Surrogate-model predictions

According to ML-r²SCAN+rVV10, Pd(100) (Fm-3m) on a ScRh3(111) (Pm-3m) substrate has a work per unit area to separate the interface into two free surfaces of 3.96 J/m2.
At the ML-r²SCAN+rVV10 level, Ni3Sn4(001) (C2/m) on an InGaSb2(100) (P-4m2) [zincblende (110)] substrate (remark: this method failed a lab check: work of separation) shows a work per unit area to separate the interface into two free surfaces of 1.11 J/m2.
According to ML-r²SCAN+rVV10, FeSn(0001) (P6/mmm) on a Ta5N6(0001) (P6_3/mcm) substrate has a work per unit area to separate the interface into two free surfaces of 2.74 J/m2.
At the ML-r²SCAN+rVV10 level, Fm-3m LaS(100) on Pnnm OsP2(101) (remark: this method failed a lab check: work of separation) shows a work per unit area to separate the interface into two free surfaces of 2.32 J/m2.